1. monoclinic La8PdAu2 in C2/m, #12: ML-DFT-r2SCAN ratio of absorption cross-section to particle volume for a small sphere suspended in water at wavelengths of 400 to 700 nm 19.7 μm²/μm³
2. Zr3Zn2As3 in Cmcm: ML-DFT-r2SCAN solar absorptance α_s (opaque) 48.3 %
3. BiNi2O4 in Fd-3m: ML-r²SCAN+U spin polarization ratio at the Fermi level 78 %
4. V8N (100) on cubic C (110): ML-r²SCAN+rVV10 potential step due to the interface dipole -1.08 eV
5. monoclinic Y2CuSi2 in C2/m, #12: ML-DFT-r2SCAN F_vib(1000 K) -350 meV per atom
6. Co8MnNb15Te32 in C2/m: ML-r²SCANh mean atomic volume 24.6 Å³/atom
7. AgCu2F5 in C2/c: ML-r²SCAN shifted to the HSE06 gap direct absorption edge (α = 10 μm⁻¹) 3.45 eV
8. monoclinic Nd2Y4Cu6HgP2S18 in C2, #5: ML-DFT-r2SCAN VB1–VB2 splitting in the spin channel of the VBM 0.013 eV